TaGe<sub>2</sub> (0001)/SrCaSn (001) was studied in ML-r²SCAN+rVV10 with HSE06 band edges (remark: this method failed a lab check), where its φ<sub>Bn</sub> equals 0.5 eV.
Pm-3m BaNbO3(111) on F-43m LiZnP(110), fit 2 was studied in ML-r²SCAN+rVV10 with HSE06 band edges (remark: this method failed a lab check), where its φ<sub>Bn</sub> equals 0.7 eV.